Learned estimates of DFT results for known or invented materials (not simulated directly).

Within an ML model of a learned potential, amorphous GeO2–TiO2 (94 mol% GeO2, 6 mol% TiO2) is found to have a density of 3.14 g/cc.

Within an ML model of a learned potential, amorphous Ge57Sb14Te29 is found to have a density of 5.33 g/cc.

Within an ML model of a learned potential, amorphous Ti0.55Si0.45O1.24N0.51 is found to have a density of 3.48 g/cc.

Within an ML model of a learned potential, amorphous Ge0.58Sr0.42O0.96N0.41 is found to have a density of 4.23 g/cc.

Within an ML model of a learned potential, amorphous Ta0.45Si0.36Al0.19O1.63N0.33 is found to have a density of 4.91 g/cc.

Within an ML model of a learned potential, amorphous Ge24Sb21Te29Se26 (at.%) is found to have a density of 5.30 g/cc.

amorphous As45Sb10S45 (at.%) was studied in an ML model of a learned potential, where its density equals 3.59 g/cc.

amorphous Ge8Sb17Se75 (at.%) was studied in an ML model of a learned potential, where its density equals 4.63 g/cc.

Within an ML model of a learned potential, amorphous Sc59Se32Ta9 oxynitride with 34% N is found to have a density of 4.64 g/cc.

Within an ML model of a learned potential, amorphous Ge5As19S76 (at.%) is found to have a density of 2.50 g/cc.

amorphous Si29Se71 (at.%) was studied in an ML model of a learned potential, where its density equals 3.12 g/cc.

Within an ML model of a learned potential, amorphous Ge24Si23Sb31Se22 (at.%) is found to have a density of 4.78 g/cc.

Within an ML model of a learned potential, amorphous Si71Ti19Ta10 oxide is found to have a density of 2.87 g/cc.

Within an ML model of a learned potential, amorphous (MgO)0.514(Al2O3)0.117(TiO2)0.19(SiO2)0.179 is found to have a density of 3.06 g/cc.

Within an ML model of a learned potential, amorphous Ge22Si24Sb10Se44 (at.%) is found to have a density of 4.03 g/cc.

Within an ML model of a learned potential, amorphous Ge24Te20Se56 (at.%) is found to have a density of 4.32 g/cc.

Within an ML model of a learned potential, amorphous Si83La14Y3 oxide is found to have a density of 2.84 g/cc.

Within an ML model of a learned potential, amorphous S75As25 is found to have a density of 2.58 g/cc.

amorphous Si11As28Te50Se11 (at.%) was studied in an ML model of a learned potential, where its density equals 4.81 g/cc.

amorphous Ge7Si18S75 (at.%) was studied in an ML model of a learned potential, where its density equals 1.81 g/cc.

amorphous Sb18Ge10As5Te67 was studied in an ML model of a learned potential, where its density equals 5.77 g/cc.

amorphous Mg58Al25Ge17 oxide was studied in an ML model of a learned potential, where its density equals 3.15 g/cc.

amorphous GeO1.85N0.1 was studied in an ML model of a learned potential, where its density equals 3.26 g/cc.

amorphous Si13Sb39Te16Se32 (at.%) was studied in an ML model of a learned potential, where its density equals 4.87 g/cc.

amorphous La0.35Y0.33Si0.32O1.31N0.23 was studied in an ML model of a learned potential, where its density equals 4.97 g/cc.

amorphous Si0.61Ti0.39O1.43N0.38 was studied in an ML model of a learned potential, where its density equals 3.00 g/cc.

Within an ML model of a learned potential, amorphous Si0.79La0.21O1.62N0.18 is found to have a density of 3.25 g/cc.

Within an ML model of a learned potential, amorphous (SiO2)0.742(La2O3)0.138(Ta2O5)0.119 is found to have a density of 4.19 g/cc.

Within an ML model of a learned potential, amorphous Ge21Si34S36Se9 is found to have a density of 2.73 g/cc.

amorphous La59Si41 oxynitride with 13% N was studied in an ML model of a learned potential, where its density equals 5.07 g/cc.

Within an ML model of a learned potential, amorphous Sb47Sr28La25 oxide is found to have a density of 4.89 g/cc.

Within an ML model of a learned potential, amorphous Ga19Ge18Si10Se53 (at.%) is found to have a density of 4.35 g/cc.